Compound; Symmetry; System; Method; Remark; Result
Sn2La2SrO(001) slab; Pmmn; -; ML-r²SCAN+rVV10; -; γ_surf 0.51 J/m^2
SrBaGeS4(10-1) slab; P2_1/m; from the bulk band edges; ML-r²SCAN+rVV10; -; VBM depth below vacuum 4.62 eV
Y2Mg4Zr4Sc6Co; P4mm; -; ML-DFT-r2SCAN; -; plasma frequency ω_p 2.14 eV
amorphous Bi45.1O29.7N25.3; -; -; ML-r²SCAN with HSE06's shift; "a learned potential made the glass; this method failed a lab check"; estimated Tauc bandgap E_g 2.00 eV
La(001) coating on FeB-structured HfSi(111); -; -; ML-r²SCAN+rVV10; this method failed a lab check; work of separation 2.45 J/m^2
Sc3SiSe2; P63/mmc; (10-10) surface; ML-DFT-r2SCAN; -; γ_surf 0.84 J/m^2
Au3Pt2PdSr9(11-21) slab; P6/mmm; -; ML-DFT-r2SCAN; -; γ_surf 0.53 J/m^2
BiAgO2; R-3m; -; ML-r²SCAN+rVV10; -; estimated E_g 1.17 eV